# Neural-network predictions

With ML-r²SCAN+rVV10, we obtain for I4/mmm Ca4As2O(001) on Fm-3m ZrO2(111) (remark: this method failed a lab check) a work per unit area to separate the interface into two free surfaces of 0.8 J/m2. With ML-r²SCAN+rVV10, we obtain for ZrN(100) (Fm-3m)/TaON(100) (P21/c) (remark: this method failed a lab check) a work per unit area to separate the interface into two free surfaces of 1.9 J/m2. With ML-r²SCAN+rVV10, we obtain for AlN(0001)A (P63mc)/GdVO4(110) (I41/amd) (remark: this method failed a lab check) a work per unit area to separate the interface into two free surfaces of 2.4 J/m2. Calculations on SiO2(100) (P41212)/MnF2(110) (P42/mnm) with ML-r²SCAN+rVV10 (remark: this method failed a lab check) yield a work per unit area to separate the interface into two free surfaces of 1.9 J/m2.